Surrogate-model predictions

compound	theory	remark	interfacial work of separation [J m⁻²]
trigonal nickel ditelluride (0001)/B2 SmRh(110) interface	ML-r²SCAN+rVV10	-	1.9
6H SiC(0001)B on Fm-3m CaTe(100)	ML-r²SCAN+rVV10	-	1.2
P63/m Nb3Se4(10-10) on F-43m InP(110)	ML-r²SCAN+rVV10	this method failed a lab check: work of separation	1
CaF2-type nickel disilicide (110)/tetragonal zinc gallium selenide (100) interface	ML-r²SCAN+rVV10	this method failed a lab check: work of separation	0.4
R-3m TlBiS2(01-12) on Fd-3m Si(111)	ML-r²SCAN+rVV10	-	1.6
cubic TbNiSb(100)/tetragonal barium titanate (100) interface	ML-r²SCAN+rVV10	-	1.9
orthorhombic germanium selenide (100)/rhombohedral thorium(IV) nitride (0001) interface	ML-r²SCAN+rVV10	-	0.7
P63/mmc AlTi4N3(0001) on P21/c Ba2TiO4(001)	ML-r²SCAN+rVV10	this method failed a lab check: work of separation	1.3
CuZn(110)/rhenium trioxide (110) stack	ML-r²SCAN+rVV10	this method has passed no lab check, and failed one on pairs that react	1.1
cubic titanium carbide (100)/CsCl-type VTc(111) interface	ML-r²SCAN+rVV10	-	3.3
orthorhombic potassium cuprate(III) (110)/trigonal hafnium disulfide (0001) interface	ML-r²SCAN+rVV10	-	0.3
rhombohedral arsenic(0001)/orthorhombic barium cerate (010) interface	ML-r²SCAN+rVV10	this method failed a lab check: work of separation	0.6
cubic ytterbium(100)/orthorhombic iron diselenide (101) interface	ML-r²SCAN+rVV10	this method failed a lab check: work of separation	2
cubic yttrium hexaboride (110)/monoclinic gallium oxide (100) interface	ML-r²SCAN+rVV10	this method failed a lab check: work of separation	1.4
CsCl-type HoMg(100)/tetragonal ditantalum boride (001) interface	ML-r²SCAN+rVV10	-	3.4
hexagonal LaZn5(10-10)/monoclinic niobium diarsenide (20-1) interface	ML-r²SCAN+rVV10	-	2.6
cubic barium telluride (100)/cubic cesium tellurium chloride (110) interface	ML-r²SCAN+rVV10	-	0.2
orthorhombic iridium monosilicide (011)/cubic gallium phosphide (100) interface	ML-r²SCAN+rVV10	this method failed a lab check: work of separation	2
α-GaGeTe(0001)/trigonal Hf2N2S(0001) interface	ML-r²SCAN+rVV10	-	0.3
Pnma PdGe(101) on R-3c Ti2O3(0001)	ML-r²SCAN+rVV10	-	2
Pm-3m LaAlO3(100) on Fm-3m LiBr(100)	ML-r²SCAN+rVV10	-	0.9
body-centered cubic lithium(100)/hexagonal niobium diboride (10-11) interface	ML-r²SCAN+rVV10	-	2.2
cubic Ba3SnO(100)/Pu2C3-type yttrium sesquicarbide (100) interface	ML-r²SCAN+rVV10	-	1.4
cubic LuMg(100)/tetragonal AgLaOS(001) interface	ML-r²SCAN+rVV10	this method failed a lab check: work of separation	3.1